Within ML-r²SCAN, AuBaS3U in Cmcm is found to have a hole mass of 3 m_e.

Within ML-r2SCAN+U, MoO6U in P1 is found to have a static permittivity of 16.

Within ML-r²SCAN, the Ag(Sb) alloy at 450 K is found to have a free energy of segregation to grain boundaries of -0.2 eV.

Ga3SbAs2 in Cmc21 was studied in ML-r2SCAN+rVV10, where its bulk modulus equals 67 GPa.

H3LaSe3 in P6_3/m was studied in ML-r²SCAN, where its mean electron mass equals 0.9 m_e.

Within ML-r²SCAN, SiO2/HfO2 (amorphous, oxide dipole layer with Y/Lu = 75/25) (remark: a learned potential made the glass; this method failed a lab check; the HfO2 is largely crystalline) is found to have a threshold shift of -0.35 V.

Within ML-r2SCAN with hybrid band edges, amorphous Al0.8Sc0.2O1.5 deposited on InGaAs2 (remark: a learned potential made the glass; this method failed a lab check) is found to have an electron barrier of 3.2 eV.

Cu4Sc5Zr in P4/mmm was studied in ML-r²SCAN, where its plasma frequency equals 3.9 eV.

Within ML-DD-RSH-CAM, a substitutional Li impurity at the Mg site (Li_Mg) in Mg2S4SeZn3 in I-4m2 (remark: further charges may be stable) is found to have a transition level above valence band (+1/0) of 0.5 eV.

Within ML-r2SCAN+rVV10, a neutral Mo vacancy (V_Mo) in C20H12BMo2O4 in C2/c (molybdenum-rich environment) is found to have a defect formation energy of 5.4 eV.

Within ML-r²SCAN, RaAu2SnS4 in I222 is found to have a hole mass of 0.6 m_e.

Nb2Si6V in Pnma was studied in ML-r²SCAN, where its energy of formation equals -0.4 eV/atom.

SbSc4Te3 in P6_3/mmc was studied in ML-r2SCAN+rVV10, where its shear modulus equals 40 GPa.

Within ML-HSE, Br2O5 in P21/c is found to have a predicted band gap of 4.2 eV.

Within ML-r²SCAN, non-crystalline Mg0.96Sc0.04O1.02 (remark: a learned potential made the glass) is found to have a predicted gap with tail states of 3.3 eV.

B2Fe2ReY in R-3m was studied in ML-r²SCAN, where its shear modulus equals 102 GPa.